Surrogate-model predictions

ML-DFT-r2SCAN gives vacancy-assisted diffusion of substitutional Ba on Zr sites in monoclinic O2Zr (q = -6) a migration barrier of 2.98 eV.